Estimates for ideal, clean interfaces

ML-predicted r2SCAN+rVV10 gives SbI3(10-11) [R-3]/SnO(001) [P4/nmm] a work of separation of 0.3 J/m².

ML-predicted r2SCAN+rVV10 predicts that In(110) [I4/mmm]/Gd3NbO7(010) [Cmcm] (remark: this method failed a lab check: work of separation) has a work of separation of 0.8 J/m².

ML-predicted r2SCAN+rVV10 predicts that R-3m Bi(01-12) on R-3c GaF3(10-14) (remark: this method failed a lab check: work of separation) has a work of separation of 0.4 J/m².

ML-predicted r2SCAN+rVV10 gives Nb(100) [Im-3m]/Pm(0001) [P63/mmc] a work of separation of 2.9 J/m².

ML-predicted r2SCAN+rVV10 predicts that Au(111) [Fm-3m]/NdZn(110) [Pm-3m] has a work of separation of 2.9 J/m².

ML-predicted r2SCAN+rVV10 gives CuS2(100) [Pa-3]/AgLaOS(102) [P4/nmm] (remark: this method failed a lab check: work of separation) a work of separation of 0.8 J/m².

ML-predicted r2SCAN+rVV10 gives Fm-3m TaN(100) on Pm-3m Ti3AlC(100) a work of separation of 3.3 J/m².

ML-predicted r2SCAN+rVV10 gives ScGe(111) [Cmcm]/Rh(110) [Fm-3m] a work of separation of 4.1 J/m².

ML-predicted r2SCAN+rVV10 gives TiN(001) on TiSi2(001) (C54 structure) (remark: this method has passed no lab check, and failed one on pairs that react) a work of separation of 1.9 J/m².

ML-predicted r2SCAN+rVV10 gives ZnGa2O4(100) [Fd-3m]/NdSe2(100) [P21/c] a work of separation of 1.6 J/m².

ML-predicted r2SCAN+rVV10 gives Pm-3n Nb3Au(111) on P63/mcm Ti5Si3(0001) a work of separation of 4.5 J/m².

ML-predicted r2SCAN+rVV10 gives Nb4AlC3(0001) [P63/mmc]/PtSn(10-10) [P63/mmc] a work of separation of 3.1 J/m².